compound & space group & theory & E$_f$ [eV atom⁻¹] \\
\hline
Sr$_2$Fe$_2$Bi$_2$P & C2/m, no. 12 & ML-r2SCAN+rVV10 & -0.60 \\
PmCeFe$_3$ & P-4m2, no. 115 & ML-r2SCAN & 0.16 \\